Estimated by a model fitted to DFT

ML-HSE06 gives a nearest-neighbor pair of a Co_i interstitial and a Br_O substitution in HfO2 (Pca21) a binding energy (attraction positive) for Br_O(-1) + Co_i(-3) → Br_O–Co_i(-4) of 0.61 eV. surrogate HSE06 gives a F_i interstitial beside interstitial Cl in germanium a binding energy when E_F lies at mid-gap of 0.8 eV.